Estimates from a network trained on simulations for known or invented materials

Compound	Symmetry	Theory	Shear modulus [GPa]
BiSbB3N3	P3	ML-DFT (r2SCAN)	34.3
Hf1 Mg3 Pt9 Sr8	No. 212	ML-DFT (r2SCAN)	28.9
Mg1 P2	No. 14	ML-r²SCAN+rVV10	23.8
Al2 Ga1 Zn8	No. 12	ML-DFT (r2SCAN)	22.6
ScHfCuAl3	P-3m1	ML-DFT (r2SCAN)	86
C6 Li2 Os1 Re8 W1	No. 121	ML-DFT (r2SCAN)	170
Fe6 Li1 Si7 Ti7	No. 166	ML-DFT (r2SCAN)	104
Mn8 N36 Pt1 Sc9 Ti12	No. 166	ML-DFT (r2SCAN)	146
Co1 Sb2 Sc6	No. 189	ML-r²SCAN+rVV10	46.8
Au1 Ir4 Y5	No. 123	ML-DFT (LDA)	47.5
N3 Ti2 Zr2	No. 12	ML-DFT (r2SCAN)	131
La1 O3 Ta1	No. 62	ML-r²SCAN+U+rVV10	67
Ca4 Co1 O10 Pd1 Zn4	No. 1	ML-r²SCAN+U	44.3
B3 Co7 Ho2	No. 191	ML-DFT (r2SCAN)	97
Pd7 Si4 Zr3	No. 166	ML-DFT (r2SCAN)	75
B4 Ca1 Tc1	No. 139	ML-DFT (r2SCAN)	142
K(HF)(H2AsO4)	Pna21	ML-DFT (r2SCAN)	10.1
Ag6 Mn6 Pb3 Sb2 Se32 Sr9	No. 146	ML-DFT (r2SCAN)	14.2
Ca2 Ir2 Mg1 Sc2 Zn28	No. 164	ML-DFT (r2SCAN)	43.3
N5 Pd2 Ti2	No. 164	ML-DFT (r2SCAN)	59
Ca9 O2 Sn3	No. 123	ML-DFT (r2SCAN)	43.4
In1 Sc1 Sn1 Zn1	No. 47	ML-DFT (r2SCAN)	29.4
ScCuP2	Cmcm	ML-DFT (r2SCAN)	56
Cu2 Ga3 Pt1 Sc3	No. 189	ML-DFT (r2SCAN)	54